Estimates from a network trained on simulations for real and hypothetical materials (not first-principles results):

| crystal | space group | case | functional | remark | result |
|---|---|---|---|---|---|
| Y8Ge3S4Se | C2/m | - | ML-r²SCAN+rVV10 | - | estimated band gap Eg 0.0 eV |
| glassy tin-hafnium-tellurium (61 at.% Sn, 26 at.% Hf and 13 at.% Te) | - | - | ML-r²SCAN with HSE06's shift | a learned potential made the glass; this method failed a lab check | estimated optical gap E_opt from Tauc extrapolation 1.2 eV |
| InGe3N5 | Pm | (10-2) surface | ML-r2SCAN meta-GGA | - | ionization energy 5.5 eV |
| PtCoO2/ZnO(10-10) interface | - | - | ML-r²SCAN with HSE06 band edges | this method failed a lab check | electron injection barrier 1.3 eV |
| BeB9N(10-14) slab | R-3m | from the bulk band edges | ML-HSE06 hybrid DFT | - | ionization energy 5.6 eV |
| CuAu(101) on top of fluorite-type BaF2(111) | - | - | ML-r²SCAN+rVV10 with HSE06 band edges | - | electron injection barrier 3.8 eV |
| MnTi4(PO4)6 | R-3 | (0001) surface, from the bulk band edges | ML-r²SCAN+U | - | ionization energy 8.3 eV |
| Y3Zn2Ni4Ge3P3 | R3m | - | ML-r2SCAN meta-GGA | - | shear modulus μ 58 GPa |
| glassy Si24.3Ca14.3O58.3N3.1 | - | - | ML-r²SCAN+rVV10 | a learned potential made the glass | modulus of elasticity in tension 74 GPa |
| Hf5Mg13Cu5(001) slab | Cmcm | - | ML-r2SCAN meta-GGA | - | work function 3.6 eV |
| interface of BiGaO3 with KNbO3, strained to AgTa0.25Nb0.75O3 (001) | - | - | an ML model of a dielectric-dependent hybrid+SOC | this method failed a lab check | VBO (BiGaO3 relative to KNbO3) 0.8 eV |
| Ba2PtSe(11-20) slab | R-3m | - | ML-r2SCAN meta-GGA | - | γ_surf 0.5 J m-2 |